Estimates, from a fitted model

Table. ML-estimated band-gap energy [eV].
MnVN3 0.9
P2Ni0.5Pd2.5S8 1.9
Sn3AsS3.9Se0.1Cl 1.7
SmV2PrO8 3.4
LaSBr 3.7
ZrSe0.69S1.31 1.5
Li0.68ZnCu1.32SnS4 1.7
Al0.9Cu1.51Se1.49 2.2
Mg0.96Hg0.04SiO3 6.8
Ba4In0.7Tl0.3AgSe6 2.1
H0.7C0.3I 2.7
La2V2IO8.1S0.9 2.4
Y1.6Yb0.4SiO5 4.2
Ce3SbS5Br2 2.0
Li2CsCd2In5S11 2.8
Y4Sn(SeO)4 1.2
Nb0.2Ta0.8SnIr 1.5
ZnBiS2Br 1.8
CaYbSi2Al2O2N5 3.5
AlInTeO2 2.1
Cd0.76Zn0.24O 2.5
Na5GeP3 1.6
KSc1.8Nb0.2O4 (Pnma) 4.6
PbTe0.5Se0.112O0.238S0.15 0.58
SrPtO3 1.8
Pb0.9Sn0.1S 0.51
K3Bi5Se6Br6Cl24 2.2
In0.01SPb0.99 0.45
AlSnS3 2.1
InP0.82Sb0.18 0.9
Pb0.25Sr0.75S 2.2
Bi2TeI2O11 3.2